Machine-learning estimates, not calculations

When a Bi₂O₂Te(101) [I4/mmm]/ZnS(111)B [F4̄3m] stack is calculated with surrogate r²SCAN+rVV10, the ideal work of separation (W_sep) is 0.94 J/m^2.
When P42/mnm RuO2(110) on F-43m TbNiSb(110) is calculated with surrogate r²SCAN+rVV10 (remark: this method failed a lab check: work of separation), the ideal work of separation (W_sep) is 2.94 J/m^2.
When Fddd Ag2SeO4(111) on P4/nmm PbClF(001) is calculated with surrogate r²SCAN+rVV10, the ideal work of separation (W_sep) is 0.41 J/m^2.
When a Co₂MnSi(110) [Fm3̄m]/CsPbBr₃(010) [Pnma] stack is calculated with surrogate r²SCAN+rVV10 (remark: this method failed a lab check: work of separation), the ideal work of separation (W_sep) is 0.87 J/m^2.
When I4/mmm TaNi2(112) on P212121 BaSiO3(001) is calculated with surrogate r²SCAN+rVV10 (remark: this method failed a lab check: work of separation), the ideal work of separation (W_sep) is 1.84 J/m^2.
We ran surrogate r²SCAN+rVV10 on a CaF₂(110) [Fm3̄m]/AlGaAs₂(100) [P4̄m2] [zincblende (110)] stack and found that its ideal work of separation (W_sep) is 1.2 J/m^2.
We ran surrogate r²SCAN+rVV10 on an AlGaAs₂(100) [P4̄m2] [zincblende (110)]/FeP₂(010) [Pnnm] stack and found that its ideal work of separation (W_sep) is 1.24 J/m^2.
When a NbRu(111) [P4/mmm]/MgGeAs₂(001) [I4̄2d] stack is calculated with surrogate r²SCAN+rVV10 (remark: this method failed a lab check: work of separation), the ideal work of separation (W_sep) is 3.32 J/m^2.
We ran surrogate r²SCAN+rVV10 on an YPt₃(100) [Pm3̄m]/RuTe₂(100) [Pa3̄] stack (remark: this method failed a lab check: work of separation) and found that its ideal work of separation (W_sep) is 2.22 J/m^2.
When a ScPt₃(110) [Pm3̄m]/ZrIr₃(111) [Pm3̄m] stack is calculated with surrogate r²SCAN+rVV10, the ideal work of separation (W_sep) is 4.29 J/m^2.
When a Fe(110) [Im3̄m]/V₅Si₃(100) [I4/mcm] stack is calculated with surrogate r²SCAN+rVV10, the ideal work of separation (W_sep) is 4.92 J/m^2.
We ran surrogate r²SCAN+rVV10 on an InTe(100) [Fm3̄m]/V₃S(110) [I4̄2m] stack and found that its ideal work of separation (W_sep) is 1.75 J/m^2.
When P4/nmm ZrS(001) on I41/a BaMoO4(101) is calculated with surrogate r²SCAN+rVV10 (remark: this method failed a lab check: work of separation), the ideal work of separation (W_sep) is 0.6 J/m^2.
We ran surrogate r²SCAN+rVV10 on Fm-3m Rh2P(110) on R-3m Ba2PCl(10-14) (remark: this method failed a lab check: work of separation) and found that its ideal work of separation (W_sep) is 1.33 J/m^2.
We ran surrogate r²SCAN+rVV10 on an ErSb(100) [Fm3̄m]/Ir(111) [Fm3̄m] stack and found that its ideal work of separation (W_sep) is 2.86 J/m^2.
When a CuAl₂(110) [I4/mcm]/ThNi₂(0001) [P6/mmm] stack is calculated with surrogate r²SCAN+rVV10, the ideal work of separation (W_sep) is 3.97 J/m^2.